Machine-learning estimates, not calculations

ML-r²SCAN+rVV10 gives a RbLuS<sub>2</sub>(0001) (R-3m)/Ba<sub>2</sub>ZnN<sub>2</sub>(110) (I4/mmm) stack a work per unit area to separate the interface into two free surfaces of 0.19 J/m^2.